Estimates, from a fitted model

ML-estimated bulk modulus [GPa]
NaYSi3O8: 75
CsCo₂As₂: 47
AgTlS₂: 46
Co₇C₃: 240
SrAs₂O₆: 110
NaLu(SiO3)2: 100
LaFe₄Ti₁₂: 110
CeGeO₄: 170
LaNi₂Ag: 90
Al₀.₉₇Sc₀.₀₃F₂.₆₂S₀.₄₉H₀.₄₉: 52
monoclinic In₂Si₂S₇ (No. 12): 34
AsPtReSn: 150
SrMg₂.₁Ge₁.₉: 48
Li₃TaFe₈: 130
trigonal CsTa₃Se₁.₉S₀.₁O₁₂ (No. 164): 63
InSe₂: 32
NaTbO₂: 90
trigonal Mn₄Nb₂S₉ (No. 165): 63
Sn2AsClO4: 38
CCu₀.₀₂₅₅Ni₀.₀₀₄₅O₃Pb₀.₀₁Zn₀.₉₆: 130
rhombohedral MgSn₂NiO₆ (No. 148): 170
CsInI3Cl: 10
LaY₂IO₄: 70
YHf₃Cu₈: 120
MnP₂: 140
HfIr₂Al: 250
Zr₂.₉Ni₂Sn₀.₁: 130
Pd₃Ge: 180
EuMoO₄: 90
PbI₄: 11
YHfPt₃: 170
Ni₃As₂Se₈: 42